Neural-network predictions for possibly hypothetical materials.

[ML-r2SCAN+rVV10] amorphous Ge43As23Sb4Se30 (remark: a learned potential made the glass): mean number of nearest neighbours = 3.2
[ML-DFT (r2SCAN)] rhombohedral KSi3 (space group R-3m): interband contribution to ε2 at 1 eV = 5.07